Machine-learning estimates, not calculations

{"formula": "hexagonal La2O3", "case": "extra, interstitial oxygen atom beside substitutional titanium on the lanthanum sublattice", "xc": "ML-HSE06", "charge-conserving binding energy for Ti_La(-1) + O_i(-2) → Ti_La–O_i(-3) [eV]": 0.45}
{"formula": "4H-SiC", "sg": "P63mc", "case": "nearest-neighbour pair of P at a site normally held by C and the Te_Si substitutional defect", "xc": "ML-HSE06", "remark": "shallow levels aren't counted", "+1/0 thermodynamic level (from VBM) [eV]": 2.98}
{"formula": "SiO2", "sg": "P3221", "case": "interstitial Se atoms, q = +2, α-quartz", "xc": "ML-predicted HSE06", "activation energy for migration [eV]": 0.62}
{"formula": "bixbyite In2O3", "case": "+4 state of C_i", "xc": "surrogate r2SCAN", "migration enthalpy [eV]": 1.77}
{"formula": "anatase TiO2", "sg": "I41/amd", "case": "Si on the Ti site beside Mg in place of one Ti atom", "xc": "surrogate HSE06", "binding energy (positive if they attract) (Fermi level at the host's own trapped hole's level) [eV]": 0.45}
{"formula": "monoclinic ZrO2", "case": "complex of Ge substituting for Zr and W replacing a Zr atom", "xc": "ML-estimated HSE06", "remark": "shallow levels aren't counted", "+1/-1 thermodynamic level (from VBM) [eV]": 3.55}
{"formula": "α-Al2O3", "case": "Li on Al's site next to interstitial C", "xc": "estimated HSE06", "charge-conserving binding energy for Li_Al(-2) + C_i(+2) → Li_Al–C_i(0) [eV]": 2.94}
{"formula": "GaN", "case": "Br on N moving with a neighbouring V_N in charge state +3, wurtzite", "xc": "estimated r2SCAN", "energy barrier for diffusion (excluding formation) [eV]": 3.93}
{"formula": "cuprite Cu2O", "case": "Sc_Cu-K_i complex", "xc": "ML-predicted HSE06", "reaction energy gain for Sc_Cu(0) + K_i(+1) → Sc_Cu–K_i(+1) [eV]": 0.17}
{"formula": "2H-MoS2", "sg": "P63/mmc", "case": "single Si atom replacing Mo in the first coordination shell of one Ta atom in place of a host Mo atom", "xc": "surrogate HSE06", "pair binding energy (Si_Mo(-2) + Ta_Mo(-1) → Si_Mo–Ta_Mo(-3)) [eV]": -0.85}
{"formula": "monoclinic HfO2", "sg": "P21/c", "case": "Mg_Hf substitution next to rhenium on the hafnium site", "xc": "ML-HSE06", "fixed-charge binding energy for Mg_Hf(0) + Re_Hf(+3) → Mg_Hf–Re_Hf(+3) [eV]": 0.27}
{"formula": "wurtzite ZnO", "case": "substitutional gallium on the zinc sublattice paired with hafnium substituting for zinc", "xc": "ML-HSE06", "charge-neutral pair binding energy [eV]": -0.87}
{"formula": "w-AlN", "case": "Hf substituting for Al with one Ta atom in place of a host Al atom as its nearest neighbour", "xc": "ML-predicted HSE06", "remark": "shallow levels aren't counted", "transition level above valence band (0/-1) [eV]": 4.98}
{"formula": "rutile GeO2", "sg": "P42/mnm", "case": "complex of the Al-on-Ge substitution and Mo at a site normally held by Ge at nearest-neighbour separation", "xc": "ML-predicted HSE06", "remark": "shallow levels aren't counted", "ε(+1/0) − E_V [eV]": 2.67}
{"formula": "NiSi", "sg": "Pnma", "case": "Ag on Si moving with a neighbouring V_Si, orthorhombic", "xc": "surrogate r2SCAN", "long-range migration barrier [eV]": 1.86}
{"formula": "Si3N4", "sg": "P63/m", "case": "Sn in interstitial configuration [+4], β-phase", "xc": "estimated r2SCAN", "migration barrier [eV]": 0.58}
{"formula": "rhombohedral LaAlO3", "sg": "R-3c", "case": "niobium on the aluminum site paired with selenium at an oxygen site", "xc": "ML-estimated HSE06", "binding energy for Nb_Al(+2) + Se_O(+2) → Nb_Al–Se_O(+4) [eV]": -0.29}
{"formula": "β-Ga2O3", "sg": "C2/m", "case": "Sc_Ga substitutional defect in the first coordination shell of Sc on the Ga sublattice", "xc": "ML-predicted HSE06", "fixed-charge binding energy for Sc_Ga(0) + Sc_Ga(0) → Sc_Ga–Sc_Ga(0) [eV]": 0.06}
{"formula": "zircon-type ZrSiO4", "case": "first-neighbour pair formed by a single S atom replacing O and one Be atom in place of a host Zr atom", "xc": "estimated HSE06", "complex binding energy, Be_Zr(0) + S_O(+4) → Be_Zr–S_O(+4) [eV]": 4.75}
{"formula": "wurtzite BeO", "case": "nearest-neighbor pair of P at an O site and an In atom occupying a Be site", "xc": "surrogate HSE06", "binding energy when E_F lies at the valence band's top [eV]": -0.78}
{"formula": "SiGe, ordered as zinc blende (the real alloy is random)", "case": "Re_Si-H_i complex", "xc": "surrogate HSE06", "pair binding energy (Re_Si(0) + H_i(+1) → Re_Si–H_i(+1)) [eV]": 1}
{"formula": "zinc-blende InP", "sg": "F-43m", "case": "nearest-neighbor pair of Ca substituting for In and substitutional As on the In sublattice", "xc": "surrogate HSE06", "remark": "shallow levels aren't counted", "thermodynamic +1/0 level above the valence band [eV]": 0.88}
{"formula": "Si", "case": "Co on Si moving with a neighbouring V_Si in charge state -1, diamond-cubic", "xc": "ML-predicted r2SCAN", "migration enthalpy [eV]": 1.41}
{"formula": "HfSiO4", "sg": "I41/amd", "case": "As on Hf's site next to La on Hf's site", "xc": "ML-HSE06", "binding energy with pair and constituents neutral [eV]": 3.98}